Formula & Space group & Method & Phonon free energy at 50 K [meV atom⁻¹] \\
\hline
In3VScO5 & Cm & ML-DFT (r2SCAN) & 51.7 \\
Ag2YO4 & C2/c & ML-DFT (r2SCAN) & 57.5 \\
InNaP2S6 & Fdd2 & ML-DFT (r2SCAN) & 46.1 \\
potassium metathioborate & R-3c & ML-r2SCAN+rVV10 & 57.0 \\
CoTa4P & P4/mcc & ML-DFT (r2SCAN) & 33.3 \\
GaGeSb & P-3m1 & ML-r2SCAN+rVV10 & 28.3 \\
InGeSi & C2/m & ML-DFT (r2SCAN) & 34.6 \\
SnZrSeO3 & P21/c & ML-DFT (r2SCAN) & 55.3 \\
ZnAlTiO4F & C2/c & ML-DFT (r2SCAN) & 73.7 \\
Sc2BiBPt2O10 & C2/c & ML-DFT (r2SCAN) & 77.1 \\
calcium hexafluoroarsenate & P1 & ML-r2SCAN+rVV10 & 62.9 \\
Pb20H20CoN2O8 & P-1 & ML-r2SCAN+rVV10 & 114.6 \\